Approximate values from a learned model for known or invented materials (not simulated directly):

[ML-r2SCAN with HSE06 band edges] TaSn2 on diamond(001) (remark: this method failed a lab check): electron Schottky barrier = 4.11 eV
[an ML model of a dielectric-dependent hybrid with spin–orbit coupling] junction between β-Al1.5In0.25Ga0.25O3 and β-Al0.25In0.25Ga1.5O3 on β-Al0.5Ga1.5O3(−201) (remark: this method failed a lab check): band offset CBM(β-Al0.25In0.25Ga1.5O3) − CBM(β-Al1.5In0.25Ga0.25O3) = -0.90 eV